Estimates for ideal, clean interfaces

Formula & Functional & Work of separation [J/m²] \\
\hline
rhombohedral Bi2GeTe4(0001)/anti-K2NiF4-type Ca4P2O(101) & estimated r²SCAN+rVV10 & 0.64 \\
P63mc CdSe(11-20) on R-3m KPrO2(10-14) & estimated r²SCAN+rVV10 & 0.56 \\
hexagonal AlN(10-10)/rhombohedral Ga3PO7(11-20) & estimated r²SCAN+rVV10 & 2.87 \\
Cmcm VB(010) on Pm-3m CoAl(110) & estimated r²SCAN+rVV10 & 4.62 \\